Estimates from a network trained on simulations for possibly hypothetical materials:

ML-hybrid DFT (HSE06) run on Ga2HSe4 in I4/m finished: estimated band gap = 2.33 eV
ML-DFT (r2SCAN) run on Co host with F solute at T = 800 K finished: free energy of segregation to grain boundaries = -1.25 eV
ML-DFT (r2SCAN) run on Ac5Si3 in I4/mcm finished: plasma frequency = 2.08 eV
ML-r2SCAN+rVV10 with HSE06 band edges run on Im-3m Fe (110)/P63mc AlN (11-20) (remark: this method failed a lab check) finished: electron barrier = 2.65 eV
ML-DD-RSH-CAM run on tellurium trioxide in R-3c, F_O center (remark: further charges may be stable) finished: transition level above valence band (+1/0) = 3.98 eV
ML-r2SCAN+rVV10 with HSE06 band edges run on I-42d CuGaS2 (103) deposited on Imma SiB3 (110) finished: valence offset (film less substrate) = 0.16 eV
ML-r2SCAN+rVV10 run on La2ZnAg2Pb8Se13 in Cc, (010) surface finished: ionization energy = 4.94 eV
ML-r2SCAN+rVV10 run on P42/mmc PtS (110) with an I4/mcm Nb5Si3 (110) overlayer (remark: this method failed a lab check) finished: work of separation = 3.46 J/m²
ML-r2SCAN with HSE06's shift run on a-Ta0.81Hf0.19O2.41 (remark: a learned potential made the glass; this method failed a lab check) finished: estimated Tauc gap = 4.71 eV
ML-r2SCAN with hybrid band edges run on amorphous Nb0.6Zr0.4O2.3 on a single-layer WSe2 substrate (remark: a learned potential made the glass; this method failed a lab check) finished: electron barrier = -0.11 eV
ML-DFT (r2SCAN) run on Nb12Al3Ge3Pt12W2(101) surface in P-4m2 finished: adsorption energy of CO by r2SCAN = -2.46 eV
ML-HSE06 + spin-orbit coupling run on junction between In0.6875Al0.0625Ga0.25As and AlAs, strained to Ge (110) (remark: this method failed a lab check) finished: electron barrier from the first layer into the second = 0.48 eV
ML-DFT (r2SCAN) run on K3Bi2ScSe6 in C2/m finished: hole mass = 0.87 m_e
ML-r2SCAN and HSE06 run on CaH2 in Pnma finished: static dielectric constant = 10.5
ML-DFT (r2SCAN) run on amorphous Si56K33Sn11 oxide (remark: a learned potential made the glass) finished: static dielectric constant = 6.26
ML-r2SCAN+rVV10 run on amorphous Sn66Ga23Hf11 oxide (remark: a learned potential made the glass) finished: density = 6.68 g/cm³
ML-DFT (r2SCAN) run on LaCr2Si3Mo2(012) surface in Pca21 finished: work function = 3.70 eV
ML-r2SCAN+rVV10 run on a-Ge0.75Sc0.15Te0.1O1.93 (remark: a learned potential made the glass) finished: Young's modulus = 56 GPa
ML-DFT (r2SCAN) run on Rb2TiGe3O9 in P63/m finished: mean lattice thermal conductivity with one isotope of each element at 300 K by the Boltzmann equation in r2SCAN = 1.84 W/(m K)
ML-r2SCAN+U+rVV10 run on F3W2Cl9 in P63/mmc finished: formation energy = -1.44 eV/atom
ML-hybrid DFT (HSE06) run on Ti2Ag6Sn3Hg3S16 in I-42m, N_S center (remark: further charges may be stable) finished: transition level above valence band (+1/0) = 0.12 eV
ML-r2SCAN+rVV10 run on Fdd2 Ba3P4 (110) with a Fm-3m Au (111) overlayer (remark: this method failed a lab check) finished: work of separation = 1.22 J/m²
ML-DFT (r2SCAN) run on KBiTe2(111) surface in Fd-3m finished: ionization energy = 3.88 eV
ML-DFT (r2SCAN) run on YGaCu5Pt11 in R-3m, (0001) surface finished: work function = 5.21 eV